# Values estimated by a neural network for materials that may not exist (not first-principles results)

We ran ML-r²SCAN+rVV10 on glassy Al$_{0.51}$Sn$_{0.23}$Ge$_{0.18}$In$_{0.08}$O$_{1.7}$ (remark: a learned potential made the glass) and found that its density is 4.73 g/cm³.
We ran ML-r²SCAN+rVV10 on Si2TeSe3 in C2 (temperature: 300) and found that its mean lattice thermal conductivity with one isotope of each element at 300 K by the Boltzmann equation in r2SCAN is 5.3 W/(m K).
When Cs$_{2}$GeHfO$_{2}$N$_{2}$ in Pmn2$_{1}$ is calculated with ML-DFT (r2SCAN), the mean electron mass is 0.47 electron masses.
When MgMoN$_{2}$(0001) [P6$_{3}$/mmc]/Cr(100) [Im$\bar{3}$m] is calculated with ML-r²SCAN+rVV10 (remark: this method failed a lab check), the work of separation is 2.73 J/m².
When AlF$_{3}$(10$\bar{1}$0) (rhombohedral trifluoride type) covered by Bi(0001) is calculated with ML-r²SCAN+rVV10 (remark: this method failed a lab check), the work of separation is 0.19 J/m².
When the (103) surface of Y6Ga2Al in Pnma is calculated with ML-DFT (r2SCAN), the work function is 3.29 eV.
We ran ML-DFT (r2SCAN) on TiSi on amorphous Al2O3 (remark: a learned potential made the glass; this method failed a lab check) and found that its effective work function is 3.86 eV.
We ran ML-r²SCAN+rVV10 with HSE06 band edges on the PdGe(111) [Pnma]/MgB$_{7}$(011) [Imma] interface (remark: this method failed a lab check) and found that its electron barrier is 1.31 eV.